Estimated by a model fitted to DFT

film of cubic MgAu (110) on hexagonal CdSe (10-10) | estimated r2SCAN+rVV10 (remark: this method failed a lab check: work of separation) | work of separation per unit area: 0.86 J/m²
film of rock-salt ThSe (100) on tetragonal ZrAl3 (001) | estimated r2SCAN+rVV10 | work of separation per unit area: 2.29 J/m²
film of tetragonal Mo2B (211) on hexagonal Ru (10-10) | estimated r2SCAN+rVV10 | work of separation per unit area: 5.72 J/m²
film of α2-Ti3Al (0001) on orthorhombic SrZnO2 (001) | estimated r2SCAN+rVV10 (remark: this method failed a lab check: work of separation) | work of separation per unit area: 3.58 J/m²
film of bcc K (110) on orthorhombic SrRuO3 (010) | estimated r2SCAN+rVV10 | work of separation per unit area: 2.04 J/m²
Co(0001) on B-ended VB2(0001) (aluminium diboride structure) | estimated r2SCAN+rVV10 (remark: this method has passed no lab check, and failed one on pairs that react) | interface separation energy: 4.88 J/m²
Cmcm LaRh(010) on Pn-3m Ag2O(110) | estimated r2SCAN+rVV10 (remark: this method failed a lab check: work of separation) | work of separation per unit area: 3.15 J/m²
film of hexagonal LiO (0001) on wolframite InNbO4 (010) | estimated r2SCAN+rVV10 | work of separation per unit area: 0.91 J/m²